Machine-learning estimates, not calculations

B at an Al site next to Nb substituting for Al in 2H-AlN was studied in ML-predicted HSE06, where its complex binding energy, B_Al(0) + Nb_Al(+2) → B_Al–Nb_Al(+2) equals 0.29 eV.
Within ML-estimated HSE06, the nearest-neighbour pair of As on the Si sublattice and Pd at a site normally held by Si in 4H-SiC (P63mc) (remark: shallow levels aren't counted) is found to have a 0/-1 ionization level above the VBM of 2 eV.
A nearest-neighbor pair of a missing Hf atom and a La_Hf substitution in polar orthorhombic HfO2 was studied in estimated HSE06 (remark: shallow levels aren't counted), where its CBM-referenced depth of ε(-1/-2) equals 4.11 eV.
Within estimated HSE06, Si on the Zr site beside substitutional Li on the Zr sublattice in monoclinic ZrO2 (P21/c) (remark: shallow levels aren't counted) is found to have a ε(+1/0) − E_V of 0.8 eV.